Estimates for ideal, clean interfaces

{"formula": "monoclinic HfSe3(001)/InSe(0001) [P-6m2] stack", "xc": "ML-predicted r2SCAN+rVV10", "work of separation [J m-2]": 0.24}
{"formula": "P-3m1 Sb2Te(0001) on R-3m RbLuO2(10-14)", "xc": "ML-predicted r2SCAN+rVV10", "remark": "this method failed a lab check: work of separation", "work of separation [J m-2]": 0.37}